Zn0.6875Mg0.3125S0.125Te0.875/In0.75Ga0.25P on In0.1875Ga0.8125Sb(110) by ML-HSE06 + SOC (remark: this method failed a lab check) => conduction band discontinuity ΔEc (positive if higher in In₀.₇₅Ga₀.₂₅P) -1.19 eV
In₀.₆₈₇₅Al₀.₃₁₂₅As₀.₆₂₅P₀.₃₇₅/In₀.₄₃₇₅Ga₀.₅₆₂₅As₀.₆₈₇₅Sb₀.₃₁₂₅ heterojunction, pseudomorphic on InP(001) by ML-HSE06 + SOC (remark: this method failed a lab check) => conduction band discontinuity ΔEc (positive if higher in In₀.₄₃₇₅Ga₀.₅₆₂₅As₀.₆₈₇₅Sb₀.₃₁₂₅) -0.27 eV